# Values estimated by a neural network (not calculations)

amorphous Zr51Si19N12H18 at 3.048 g/cm³ by ML-r2SCAN+rVV10 (remark: a learned potential made the glass) => formation energy -0.5 eV per atom
glassy 60.2Al2O3·25In2O3·14.8HfO2 by ML-r2SCAN+rVV10 (remark: a learned potential made the glass) => formation energy -2.9 eV per atom
glassy Nb65Ge5Se30 by ML-r2SCAN+rVV10 (remark: a learned potential made the glass) => formation energy -0.5 eV per atom
glassy 56MgO·44SiO2 by ML-r2SCAN+rVV10 (remark: a learned potential made the glass) => formation energy -3.0 eV per atom